1. Sc4Y3Te (Cmmm): ML-r2SCAN+rVV10 (remark: without LO-TO splitting) ω_max(Γ) 212 cm-1
2. In0.125Ga0.875As0.25Sb0.75/In0.625Ga0.375As interface on GaAs(001): ML-HSE06 + spin-orbit coupling (remark: this method failed a lab check) E_v(In0.125Ga0.875As0.25Sb0.75) - E_v(In0.625Ga0.375As) 0.74 eV
3. cubic Al3 Ni4 Pt1(100) surface (Im-3m): ML-RPBE ΔE_C (RPBE) 2.19 eV
4. triclinic Br8 Cs1 Fe2 Tl1 (P-1): ML-r2SCAN+U+rVV10 electron band mass 27.5 m0